Surrogate-model predictions

YZn(110) with an IrO2(100) overlayer by ML-predicted r2SCAN+rVV10 => interfacial work of separation 4.67 J m⁻²
Ba(110) on RuO2(110) (rutile structure) by ML-predicted r2SCAN+rVV10 (remark: this method has passed no lab check, and failed one on pairs that react) => interfacial work of separation 3.15 J m⁻²
trigonal GeO2(10-11) with an Ag2O(100) overlayer by ML-predicted r2SCAN+rVV10 => interfacial work of separation 1.13 J m⁻²
CaMg2As2(0001) with a ZrTe(10-10) overlayer by ML-predicted r2SCAN+rVV10 (remark: this method failed a lab check: work of separation) => interfacial work of separation 0.53 J m⁻²
SrPd5(10-10) with a Ta4N5(100) overlayer by ML-predicted r2SCAN+rVV10 => interfacial work of separation 2.95 J m⁻²
P4/mmm Ba2Nb5O9(001) on Pmmn Cu3Al(021) by ML-predicted r2SCAN+rVV10 => interfacial work of separation 1.41 J m⁻²
P-62m Pd2Ge(10-10) on Pnma Pt2Ge3(201) by ML-predicted r2SCAN+rVV10 => interfacial work of separation 2.52 J m⁻²
AgMg(110) on MgF2(101) (rutile structure) by ML-predicted r2SCAN+rVV10 (remark: this method failed a lab check: a work of adhesion's change between two substrates) => interfacial work of separation 0.78 J m⁻²
P63/mcm Ti5Si3(10-11) on F-43m AlP(110) by ML-predicted r2SCAN+rVV10 (remark: this method failed a lab check: work of separation) => interfacial work of separation 2.19 J m⁻²
Fm-3m LaTe(100) on Pm-3m NbRh3(111) by ML-predicted r2SCAN+rVV10 => interfacial work of separation 2.61 J m⁻²
R3m InSe(0001) on P-3m1 CaO2H2(0001) by ML-predicted r2SCAN+rVV10 => interfacial work of separation 0.21 J m⁻²
Zr2Ni(101) with a LaNi2(100) overlayer by ML-predicted r2SCAN+rVV10 => interfacial work of separation 3.22 J m⁻²
TiRu(110) with an IrO2(110) overlayer by ML-predicted r2SCAN+rVV10 => interfacial work of separation 5.07 J m⁻²
SiO2(100) (P41212) with a Li(110) overlayer by ML-predicted r2SCAN+rVV10 (remark: this method failed a lab check: work of separation) => interfacial work of separation 3.05 J m⁻²
Cmcm ScSi(010) on Pnma Cr3C2(100) by ML-predicted r2SCAN+rVV10 => interfacial work of separation 3.64 J m⁻²
Ta2Se(001) with a ScPt(111) overlayer by ML-predicted r2SCAN+rVV10 => interfacial work of separation 1.16 J m⁻²
SiC(110) (F-43m) with a Ru2Si(010) overlayer by ML-predicted r2SCAN+rVV10 (remark: this method failed a lab check: work of separation) => interfacial work of separation 3.8 J m⁻²
Fm-3m Cu(111) on C2/m Zn2V2O7(110) by ML-predicted r2SCAN+rVV10 (remark: this method failed a lab check: work of separation) => interfacial work of separation 0.89 J m⁻²
YCo5(10-10) with a tetragonal MoO2(001) overlayer by ML-predicted r2SCAN+rVV10 => interfacial work of separation 2.72 J m⁻²
NaHF2(11-20) with a hexagonal C(0001) overlayer by ML-predicted r2SCAN+rVV10 (remark: this method failed a lab check: work of separation) => interfacial work of separation 0.23 J m⁻²
F-43m BP(110) on R-3m B6As(10-11) by ML-predicted r2SCAN+rVV10 => interfacial work of separation 3.51 J m⁻²
Zr2Ni(101) with an Os(0001) overlayer by ML-predicted r2SCAN+rVV10 => interfacial work of separation 4.7 J m⁻²
Cmcm ZrGe2(021) on F-43m SiGe(110) by ML-predicted r2SCAN+rVV10 (remark: this method failed a lab check: work of separation) => interfacial work of separation 1.88 J m⁻²
Pm-3m YbIn(100) on P4/nmm BaZrN2(001) by ML-predicted r2SCAN+rVV10 (remark: this method failed a lab check: work of separation) => interfacial work of separation 1.07 J m⁻²
Hf2Ge(101) with a RuAl(100) overlayer by ML-predicted r2SCAN+rVV10 => interfacial work of separation 4.92 J m⁻²
YSF(10-10) with a SrF2(110) overlayer by ML-predicted r2SCAN+rVV10 => interfacial work of separation 0.49 J m⁻²
Re(0001)/RuSi(110) stack by ML-predicted r2SCAN+rVV10 (remark: this method has passed no lab check, and failed one on pairs that react) => interfacial work of separation 4.68 J m⁻²
R-3m KSmS2(10-14) on I-42d CdSnAs2(110) by ML-predicted r2SCAN+rVV10 => interfacial work of separation 0.49 J m⁻²
HfO2(001) (Pbca) with a RbAlF4(001) overlayer by ML-predicted r2SCAN+rVV10 => interfacial work of separation 0.28 J m⁻²
Ta5N6(10-10) with a MoC(10-11) overlayer by ML-predicted r2SCAN+rVV10 => interfacial work of separation 4.01 J m⁻²
PbTe(100) with a GaO2H(100) overlayer by ML-predicted r2SCAN+rVV10 => interfacial work of separation 0.42 J m⁻²
ZrRh3(100) with a hexagonal Co(10-10) overlayer by ML-predicted r2SCAN+rVV10 => interfacial work of separation 4.38 J m⁻²